Learned estimates of DFT results for materials that may not exist (not first-principles results)

Within ML-r²SCAN+U, HgCr2O6 in C2/m is found to have a Poisson's ratio of 0.288.